Estimates from a network trained on simulations for materials that may not exist

Calculations on V2AlCo [P42/mmc, No. 131] with ML-r²SCAN yield a largest atom-resolved magnetic moment of 1.2 μB.
With ML-r2SCAN+U, we obtain for Ca3CoFeO5 [Cm, No. 8] a largest atom-resolved magnetic moment of 3.5 μB.
Calculations on La4Co3SbP3 [P4mm, No. 99] with ML-r2SCAN+rVV10 yield a largest atom-resolved magnetic moment of 1.1 μB.
Calculations on Ti3Hg2IrO6 [Ama2, No. 40] with ML-r²SCAN yield a largest atom-resolved magnetic moment of 0.16 μB.